ML-r2SCAN+rVV10 shifted to the HSE06 gap predicts that C30H20Cd3N14Si12 (space group P-1) has a direct optical absorption onset E_onset at 1 μm⁻¹ of 3.0 eV. ML-r2SCAN shifted to the HSE06 gap gives La3BeZn2Cu3P6 (space group P3m1) a direct optical absorption onset E_onset at 1 μm⁻¹ of 1.3 eV. ML-r2SCAN shifted to the HSE06 gap predicts that SrSbTaO6 (space group P312) has a direct optical absorption onset E_onset at 1 μm⁻¹ of 5.3 eV. ML-r2SCAN+rVV10 shifted to the HSE06 gap predicts that NaSmS2 (space group R-3m) has a direct optical absorption onset E_onset at 1 μm⁻¹ of 3.8 eV. ML-r2SCAN+rVV10 shifted to the HSE06 gap gives Sn3Ge3Se6S (space group P1) a direct optical absorption onset E_onset at 1 μm⁻¹ of 1.4 eV. ML-r2SCAN+rVV10 shifted to the HSE06 gap gives K3ScS3 (space group C2/m) a direct optical absorption onset E_onset at 1 μm⁻¹ of 4.0 eV. ML-r2SCAN shifted to the HSE06 gap predicts that Ba3UN4 (space group P2/c) has a direct optical absorption onset E_onset at 1 μm⁻¹ of 2.2 eV. ML-r2SCAN shifted to the HSE06 gap predicts that Al3Te5 (space group P21) has a direct optical absorption onset E_onset at 1 μm⁻¹ of 1.7 eV. ML-r2SCAN+U+rVV10 shifted to the HSE06 gap predicts that TlPbCrCl6 (space group Pbca) has a direct optical absorption onset E_onset at 1 μm⁻¹ of 3.4 eV. ML-r2SCAN+rVV10 shifted to the HSE06 gap predicts that BaCa2MnAs3 (space group P-1) has a direct optical absorption onset E_onset at 1 μm⁻¹ of 0.9 eV. ML-r2SCAN shifted to the HSE06 gap+SOC predicts that GeAgBiSe3 (space group P21/m) has a direct optical absorption onset E_onset at 1 μm⁻¹ of 0.9 eV. ML-r2SCAN+rVV10 shifted to the HSE06 gap gives CH8Cl3O4PS (space group C2/c) a direct optical absorption onset E_onset at 1 μm⁻¹ of 5.9 eV. ML-r2SCAN+rVV10 shifted to the HSE06 gap predicts that Gd2SnI2 (space group R-3m) has a direct optical absorption onset E_onset at 1 μm⁻¹ of 0.7 eV. ML-r2SCAN shifted to the HSE06 gap gives gruzdevite (Cu6Hg3Sb4S12) a direct optical absorption onset E_onset at 1 μm⁻¹ of 1.2 eV. ML-r2SCAN shifted to the HSE06 gap predicts that La5MgMo3O16 (space group P-1) has a direct optical absorption onset E_onset at 1 μm⁻¹ of 1.7 eV. ML-r2SCAN+rVV10 shifted to the HSE06 gap predicts that C12H10F2Cu2S2 (space group P21/c) has a direct optical absorption onset E_onset at 1 μm⁻¹ of 3.5 eV. ML-r2SCAN shifted to the HSE06 gap predicts that CaAl2Si3O10 (space group Cc) has a direct optical absorption onset E_onset at 1 μm⁻¹ of 7.4 eV. ML-r2SCAN+U shifted to the HSE06 gap predicts that TmCrO3 (space group Pnma) has a direct optical absorption onset E_onset at 1 μm⁻¹ of 4.8 eV. ML-r2SCAN+rVV10 shifted to the HSE06 gap predicts that TlAgCeCl6 (space group P-31c) has a direct optical absorption onset E_onset at 1 μm⁻¹ of 1.8 eV. ML-r2SCAN+rVV10 shifted to the HSE06 gap predicts that C2H4I8O6 (space group P-1) has a direct optical absorption onset E_onset at 1 μm⁻¹ of 2.2 eV. ML-r2SCAN shifted to the HSE06 gap predicts that CsTlGe2F6 (space group C2/c) has a direct optical absorption onset E_onset at 1 μm⁻¹ of 4.6 eV. ML-r2SCAN+U shifted to the HSE06 gap gives Co(VO)2(PO4)2 (space group P21/c) a direct optical absorption onset E_onset at 1 μm⁻¹ of 3.3 eV. ML-r2SCAN shifted to the HSE06 gap+SOC predicts that CsTlCoBr4 (space group P21/m) has a direct optical absorption onset E_onset at 1 μm⁻¹ of 3.6 eV. ML-r2SCAN shifted to the HSE06 gap gives Mg6Sn2Ge (space group Immm) a direct optical absorption onset E_onset at 1 μm⁻¹ of 1.6 eV.